Task: estimate the ML-HSE06 result for MgThI6 in P-31m.
Answer: predicted energy gap 3.41 eV

Task: estimate the ML-HSE06+D3 result for Mg2(SO4)S in Pna21.
Answer: predicted energy gap 5.43 eV

Task: estimate the ML-HSE06 result for F<sub>3</sub>Gd in #62.
Answer: predicted energy gap 9.69 eV

Task: estimate the ML-HSE06 result for Al<sub>2</sub>Te<sub>4</sub>Zn in #121.
Answer: predicted energy gap 2.14 eV

Task: estimate the ML-HSE06 result for RaCdCl4 in Cmc21.
Answer: predicted energy gap 4.74 eV

Q: What does ML-HSE06 give for Gd<sub>4</sub>Ho<sub>2</sub>Mg<sub>3</sub>O<sub>12</sub> in #8 (remark: 4f levels left out)?
A: The predicted energy gap is 5.41 eV.

Q: What does ML-HSE06 give for ZnIn2SnP4 in P-42m?
A: The predicted energy gap is 1.27 eV.

Q: What does ML-HSE06 give for Sb<sub>2</sub>Se<sub>9</sub> in #5?
A: The predicted energy gap is 1.52 eV.

Q: What does ML-HSE06 give for HfN<sub>8</sub>SrY<sub>6</sub> in #194?
A: The predicted energy gap is 1.31 eV.

Q: What does ML-HSE06 give for FeCoCuNi8 in Pc?
A: The predicted energy gap is 0.00 eV.

Task: estimate the ML-HSE06 with spin-orbit coupling result for CaCu<sub>2</sub>GeS<sub>2</sub>Te<sub>2</sub> in #1.
Answer: predicted energy gap 1.49 eV

Q: What does ML-HSE06 give for AgS<sub>4</sub>UY in #74?
A: The predicted energy gap is 2.07 eV.